formula, symmetry, case, theory, surface energy γ [J/m²]
cerium indium sulfide (Ce3InS6), P2_12_12, (001) surface, ML-DFT-r2SCAN, 0.61